A fitted model's guesses (not calculations).

[ML-r²SCAN] cubic Mg-Ti-Ru-Rh compound MgTiRuRh (space group F-43m, #216): ΔHf = -0.59 eV per atom
[ML-r²SCAN+rVV10] Zn2BeSSe2 (space group P3m1): ΔHf = -0.90 eV per atom
[ML-HSE] cubic Pb₂AlNbO₆ (lead aluminum niobium oxide) (space group Fm-3m, #225): ΔHf = -2.18 eV per atom
[ML-r²SCAN] hexagonal Cs-Ba-Au compound CsBaAu₃ (space group P6/mmm, #191): ΔHf = -0.58 eV per atom
[ML-r²SCANh] tetragonal Bi₁₅La₁₆GaSe₄₈ (bismuth lanthanum gallium selenide) (space group P4mm, #99): ΔHf = -1.39 eV per atom
[ML-r²SCAN] monoclinic Ga-Cu-Pd-Rh compound Ga₁₄Cu₁₅Pd₃Rh₆ (space group P2₁/m, #11): ΔHf = -0.34 eV per atom
[ML-r²SCAN] trigonal RbScCr₂O₈ (rubidium scandium chromium oxide) (space group P-3m1, #164): ΔHf = -2.41 eV per atom
[ML-HSE] triclinic Si₂AlP (space group P-1, #2): ΔHf = -0.23 eV per atom